Machine-learning estimates, not calculations

Q: What does estimated HSE06 hybrid DFT give for substitutional cadmium on the hafnium site paired with substitutional barium on the hafnium site (Cd_Hf–Ba_Hf) in ferroelectric orthorhombic HfO2?
A: The complex binding energy (neutral defects, energy released on pairing) is 1.21 eV.

Task: estimate the ML-HSE06 hybrid DFT result for substitutional beryllium on the carbon site paired with substitutional aluminum on the silicon site (Be_C–Al_Si) in 3C-SiC (F-43m, no. 216).
Answer: complex binding energy (EF at midgap, energy released on pairing) 0.33 eV